A fitted model's guesses for real and hypothetical materials (not calculations).

Fm-3m PrN(100) on Fm-3m CeO2(110) | ML-r2SCAN+rVV10 (remark: this method failed a lab check) | work of separation W_sep 1.3 J/m^2
crystalline Lu3HfN4 on amorphous Al2O3 with 4.5 O/nm² between them | ML-DFT (r2SCAN) (remark: a learned potential made the glass) | work per unit area to separate the interface without relaxation 4.6 J/m^2
ZrO₂(110) (polar orthorhombic hafnia structure)–W(110) interface | ML-r2SCAN+rVV10 (remark: this method failed a lab check) | work of separation W_sep 2.1 J/m^2
film of orthorhombic W₂C(101) on cubic ZrRu(111), lattice match 3 | ML-r2SCAN+rVV10 (remark: this method failed a lab check) | work of separation W_sep 5.3 J/m^2
body-centered tetragonal In, dilute Zn impurity | ML-DFT (r2SCAN) | ΔH_sol (elemental solute reference) 0.4 eV
Ni₂Ga₂VMg₁₅As (P-42m) | ML-DFT (r2SCAN) | plasma frequency ω_p 2.8 eV
Bi₂ScO₄Cl (P4/mmm) | ML-DFT (r2SCAN) | optical dielectric constant 5.3
RhLiRb₂Br₆ (P-3m1) | ML-r2SCAN+rVV10 | conduction-band effective mass 1.2 m_0
BaSrIrNbO6 (P63/mmc), (11-20) surface | ML-DFT (r2SCAN) | ionization potential (IP) 4.6 eV
(100) Ba₂Ge₅P₈ surface (Pmn2₁), from the bulk band edges | ML-DFT (r2SCAN) | ionization potential (IP) 4.6 eV
BiIn₂Ba (Cmcm) | ML-r2SCAN+rVV10, quasi-harmonic to first order | r2SCAN-calculated average linear thermal expansivity at T = 300 K 19 10⁻⁶/K
Ir3Mn on amorphous ZrO2 | ML-DFT (r2SCAN) (remark: a learned potential made the glass; this method failed a lab check) | Φ_m,eff 4.7 eV
Y3Ta8C7 (C2/m), (40-3) surface | ML-DFT (r2SCAN) | surface energy γ 2.0 J/m^2
Hf-ended SrHfO₃(010) (orthorhombic perovskite structure)–Hf(0001) interface | ML-r2SCAN+rVV10 with HSE06 band edges | Schottky barrier Φ_n 1.5 eV
Pd₄Ca₂OGe₃ (P-4m2) | ML-DFT (r2SCAN) | plasma frequency ω_p 4.3 eV
SnIn₆Ca (Pnnm) | ML-DFT (r2SCAN) | formation energy per atom -0.2 eV/atom
(101) Y₂Ca₃Ge₅ surface (Cmcm) | ML-DFT (r2SCAN) | surface energy γ 0.8 J/m^2
RePt₂Ni (P6₃/mmc) | ML-DFT (r2SCAN) | formation energy per atom -0.1 eV/atom
Mg₈Cu₃K₃ (Immm) | ML-DFT (r2SCAN) | plasma frequency ω_p 4.3 eV
Zn₃Ga₅ (P4/mmm) | ML-r2SCAN+rVV10 | B_0 74 GPa
ZrYSi₂ (Amm2) | ML-DFT (r2SCAN) | plasma frequency ω_p 3.4 eV
Sr3NpN4 (Pmn21) | ML-hybrid DFT (HSE06) | estimated electronic band gap 2.3 eV
amorphous Ga0.9Sr0.1O1.45 on monolayer MoS2 | ML-r2SCAN with hybrid band edges (remark: a learned potential made the glass; this method failed a lab check) | CBO (Ga₀.₉Sr₀.₁O₁.₄₅ relative to MoS₂) 0.7 eV
(10-10) Fe₃Th₆Lu₂O₁₀ surface (P3m1) | ML-DFT (r2SCAN) | work function 2.7 eV